Learned estimates of DFT results.

We ran ML-r2SCAN with HSE06's shift on amorphous P₁₅.₇Nb₆.₁W₄.₆Zn₂.₆O₇₁ (remark: a learned potential made the glass; this method failed a lab check) and found that its estimated Tauc gap is 4.2 eV.
We ran ML-r2SCAN meta-GGA on ordered Al₀.₇₅Ga₀.₂₅O (P4/mmm) and found that its energy of formation is -2.5 eV per atom.
We ran ML-r2SCAN with HSE06's shift on amorphous As28Li27Te45 (remark: a learned potential made the glass; this method failed a lab check) and found that its estimated Tauc gap is 1.1 eV.
When NiPdAl (P4/nmm) is calculated with ML-r2SCAN meta-GGA, the mean linear thermal expansion at 300 K is 12 ppm/K.
We ran ML-r2SCAN meta-GGA on NaBr (P6₃/mmc) and found that its static permittivity is 5.5.
When the GeO (001) surface (P4̄m2) is calculated with ML-GGA-PBEsol, the surface energy is 0.1 J/m².
When K4Hg2PoSe (I41/amd) is calculated with ML-optB88-vdW, the energy of formation is -0.8 eV per atom.
We ran ML-r2SCAN+rVV10 on the CsAgPtS₃ (210) surface (P2₁/m) and found that its surface energy is 0.5 J/m².